None of the values below was calculated or measured; each is a machine-learned estimate of what the named method would yield. Some random noise has been added.

Note that the estimated HSE06 binding energy (positive if they attract) (between neutral defects) for N on As's site next to Sb on As's site in cubic BAs (F-43m) is 0.8 eV.
The estimated HSE06 number for the E$_{bind}$ for neutral defects (> 0 is attractive) of a complex of Pt at the Y position and interstitial B (Pt$_{\mathrm{Y}}$–B$_{\mathrm{i}}$) in cubic Y$_{2}$O$_{3}$ (Ia-3, #206) is 3.8 eV.
If estimated HSE06 is used for Cd on Ga's site next to interstitial Pt in zinc-blende GaAs (F-43m), the resulting complex binding energy (> 0 is attractive) for neutral defects is 1.64 eV.
According to estimated HSE06, the binding energy of the complex for neutral defects (isolated defects minus complex) for Zr_i-Ni_i in zinc-blende GaAs (F-43m) equals 1.2 eV.
The estimated HSE06 result for the complex binding energy for neutral defects (positive if bound) of the Cr-As pair (Cr$_{i}$–As$_{Sb}$) in zinc blende gallium(III) antimonide (No. 216) is 0.5 eV.
Estimated HSE06 pair dissociation energy (energy needed to split the neutral pair into isolated neutral defects) for the nearest-neighbour configuration of the Ca-on-W substitution and a single Ca atom replacing W in single-layer WS2: 0.5 eV.
